crystal, space group, system, theory, remark, result
P42/mnm RuO2(100) on P21/c La2Si2O7(011), -, -, ML-r²SCAN+rVV10 with HSE06 band edges, this method failed a lab check, n-type Schottky barrier 5.1 eV
LiCaCuSnS4, Pmn21, -, ML-r²SCAN+rVV10, -, G-modulus 20 GPa
As2S3, P21/c, P on S's site, ML-HSE06, further charges may be stable, ε(+/0) − Ev 0.7 eV
"Si-H glass (36 at.% H, balance Si, ρ = 2.140 g/cm³)", -, -, ML-r²SCAN+rVV10, a learned potential made the glass, modulus of elasticity 82 GPa
α-Ta(100) contact to orthorhombic germanium difluoride (101), -, -, ML-r²SCAN+rVV10 with HSE06 band edges, this method failed a lab check, n-type Schottky barrier 2.3 eV
Al4ZnNaP4, I4/mmm, -, ML-PBEsol, -, bulk modulus K 52 GPa
Si0.32S0.68 glass, -, -, ML-r2SCAN, a learned potential made the glass, static relative permittivity εr 4.7
interface of KTaxNb1−xO3 (x = 0.5) with sodium antimonate on PbSn0.75Ti0.25O3(001), -, -, an ML model of a dielectric-dependent hybrid with spin–orbit coupling, this method failed a lab check, Ev(KTa0.5Nb0.5O3) - Ev(NaSbO3) 0.5 eV
AlGaAs2(110) with a LaIr2 overlayer, -, -, ML-r2SCAN, -, interface energy E_int 0.3 J/m2
Ti6C5Sb, C222_1, -, ML-r2SCAN, -, predicted bandgap 0.0 eV
stack of two Hg5S2I6 monolayers, -, -, ML-r²SCAN+rVV10, this method failed a lab check, ideal work of separation 0.27 J/m2
Si0.57P0.24Hf0.19O2.12 glass, -, -, ML-r²SCAN with HSE06's shift, a learned potential made the glass; this method failed a lab check, predicted E_Tauc 6.6 eV
"film of H-phase Ti2AlN(0001) on fcc copper(110), coincidence cell 2", -, -, ML-r²SCAN+rVV10, this method failed a lab check, work of separation W_sep 4.2 J/m2
PdZn2Si, Cmcm, -, ML-r2SCAN, -, G-modulus 38 GPa
amorphous SiO2/HfO2 with an oxide layer of 50% Be and 50% Mg, -, -, ML-r2SCAN, a learned potential made the glass; this method failed a lab check; the HfO2 is largely crystalline, threshold voltage shift -0.15 V
film of cubic zirconium dodecaboride (100) on orthorhombic TaNi3(010), -, -, ML-r²SCAN+rVV10, this method failed a lab check, work of separation W_sep 5.0 J/m2
OsAs4O4·2H2O, R-3, -, ML-HSE06, -, ε∞ 3.7
B2 NdHg(100) contact to cubic strontium titanate (100), -, -, ML-r²SCAN+rVV10 with HSE06 band edges, this method failed a lab check; 4f levels left out, n-type Schottky barrier 0.0 eV
Ca0.38Sb0.18Te0.44 glass, -, -, ML-r2SCAN, a learned potential made the glass, static relative permittivity εr 22
PbSe2O5, C2/c, -, ML-r²SCAN+rVV10, -, predicted bandgap 3.3 eV
Ga2AuLa3, R-3m, -, ML-r2SCAN, -, predicted bandgap 0.0 eV
InHf2K2, C2/c, -, ML-r²SCAN+rVV10, -, bulk modulus K 23 GPa
Au6CuZn2Nb3, P4/mmm, "(Au_Nb + Nb_Au) defect complex, charge: 0", ML-r2SCAN, -, ΔE for site exchange of a nearby atom pair 0.8 eV
CdCu2SiSeS3, Cm, iridium incorporated on the cadmium sublattice (IrCd), ML-HSE06, further charges may be stable, ε(+/0) − Ev 0.4 eV